Approximate values: calculated results with some random noise added.

Turning to Bi on a lattice site next to Zn on a lattice site (Bi_Si–Zn_Si) in diamond cubic elemental silicon, the approximate DFT-HSE06 pair binding energy (Bi_Si^+ + Zn_Si^- → (Bi_Si–Zn_Si)^0, energy released on pairing) amounts to about 0.92 eV.
The entry for a-Ti0.50Si0.50/Si (contact sample 11, dopant: As_Si, plane 5, site 1, NN: 4 Si) records the approximate HSE06 (VASP, unrelaxed, k points: 2) change in electron Schottky barrier height as about -0.92 eV.
The entry for Bi on Si's site next to Sb on Si's site in diamond cubic Si (Fd-3m) records the approximate DFT-r2SCAN relative energy of the most stable configuration found at 5.45 Å separation (q = +2, closest pair set to zero) as -0.11 eV.
We consider the Si–vacancy pair moving on the Nb sublattice in cubic Nb (niobium metal) (Im-3m, bcc), for which the approximate DFT-r2SCAN highest transition-state energy among solute hops is about 0.7 eV.
If approximate DFT-r2SCAN is used for interstitial Zr diffusion in tetragonal SnO2 (stannic oxide) (P4_2/mnm, rutile, +4 charge state), the resulting barrier to migration in the [0 0 1] direction is about 1.7 eV.
Based on approximate r2SCAN+rVV10 with HSE06 band edges, the conduction band discontinuity ΔEc (positive if higher in SnO) for cubic GeTe(100) with a tetragonal SnO(001) overlayer is estimated at 0.1 eV.
Going by approximate r2SCAN with HSE06 band edges, the φBp for Ge(100) covered by W2B (remark: this method failed its lab check) should be 0.30 eV.
In approximate r2SCAN+rVV10 with HSE06 band edges, the valence band discontinuity ΔEv (positive if higher in PbI2) associated with a BN/PbI2 heterobilayer (remark: this method failed a lab check: barrier for holes) is about -0.06 eV.
The approximate PBE0 value of the pair binding energy (Al_Zr^- + Ta_Hf^2- → (Al_Zr–Ta_Hf)^3-, energy released on pairing) for an Al dopant on a Zr site next to a Ta dopant on a Hf site (Al_Zr–Ta_Hf) in monoclinic ordered Hf0.5Zr0.5O2 (Pc, ordered alloy) (remark: some electrons of Al_Zr–Ta_Hf(-3) may be the host's own) is -0.1 eV.
The barrier to migration along the (0 0 1) plane that approximate DFT-HSE06 assigns to Mn migration by the interstitial mechanism in SiC (P63mc, 4H, charge +2, unpaired electrons: 5) is about 1.99 eV.
Going by approximate DFT-HSE06, the pair binding energy (Fermi energy at the conduction band edge, energy released on pairing) for a Sr dopant on a Hf site next to a Ta dopant on a Hf site (Sr_Hf–Ta_Hf) in ferroelectric orthorhombic hafnium dioxide (remark: Sr_Hf–Ta_Hf(-7) may not be converged; some electrons of Sr_Hf–Ta_Hf(-7) may be the host's own; some electrons of Ta_Hf(-5) may be the host's own; Ta_Hf(-5) may not be converged) should be about -1.22 eV.
In the case of the N–vacancy pair moving on the O sublattice in rhombohedral Al2O3 (aluminium oxide) (R-3c, corundum, +1 charge state), the highest transition-state energy among solute hops from approximate DFT-r2SCAN is 1.8 eV.
Evaluating the pair binding energy (Fermi energy at the valence band edge, energy released on pairing) for a C dopant on a P site next to an O dopant on a P site (C_P–O_P) in zinc blende indium(III) phosphide (F-43m) with approximate DFT-HSE06 gives about 0.40 eV.
The table lists the approximate DFT-r2SCAN metastable ε(2+/+) − Ev for the O self-interstitial next to the O self-interstitial (O_i–O_i) in monoclinic gallia as about 0.79 eV.
Going by approximate r2SCAN+rVV10 with HSE06 band edges, the conduction band discontinuity ΔEc (positive if higher in PbI2) for P63mc PbI2(0001) [4H polytype] on C2/c LaNbO4(22-1) should be -1.77 eV.
